Compound; Space group; Functional; Result
Gd2Nb3Cd2C2N2; I41/amd; ML-r²SCAN; ΔH_f -0.84 eV/atom
Ir(111) on SrHfO3(001) (orthorhombic perovskite structure); -; ML-r2SCAN+rVV10 with HSE06 band edges; E_c − E_F at the interface 2.63 eV